Estimates, from a fitted model

For each compound: ML-estimated electrical resistivity [μΩ cm]; ML-estimated polycrystalline bulk modulus [gigapascals]; ML-estimated thermal conductivity λ [W/m·K]; ML-estimated average atomic volume [Å³]
GdAl₁.₄Si₀.₆ 83 82 9 20.5
CeTa (I4₁md) 72 73 13 25.2
Sr₂Te₂As₄Os₅ 238 88 3.5 21.0
MgBi (Fm3̄m) 34.2 35.8 24 28.4
Zr₂.₈Sn₁.₂ 91 109 10 22.2
ZrTaTiNbCrC5 123 262 15 10.90
Mo₃Al₇ 77 161 7.9 14.87
CePtIn₂.₅Zn₁.₅ 33.8 90 24 21.5
SbPb 37.5 45.5 22 30.7
LaO 20.2 129 43 17.13
Fe₂V 94 203 16 11.98
In₆₀Ru₄ 32.7 47.8 23 25.3
FeOPY 389 115 5.2 14.78
YSb₅ (P2₁/m) 96 45.7 9 29.1
WGe0.2Si1.8 20.6 218 41 13.68
TmFe₄Ge₂ 251 137 5.8 14.32
Co10Os2Sc 61 216 15 12.22
SrCo₁.₉Ni₀.₁As₂ 72 65 12 18.25
Gd₂CdGe₂ 70 77 10 22.8
Eu₅Bi₂.₉₄Sb₀.₀₆ 292 35.2 1.3 36.2
Al₂Mo₃N 174 235 6.7 13.08
Pt3Si4 27.7 184 31 15.59
ErNiGe 63 115 14 17.21
SrNi2 42.5 83 19 17.09
YbRh₂Ge 37.5 165 23 15.76
TlFe 131 69 7.9 18.62
LaFeP₀.₉₈As₀.₀₂O 561 97 3.8 16.76
AgV₂S₄ 618 91 1.2 17.79
LaMgMn 178 40.1 1.9 25.1
LaSn2 72 55 12 28.6
BeCu₂Se₄ 97 57 9 19.46
Mn₃Sn₂S₂ 273 53 4.0 18.55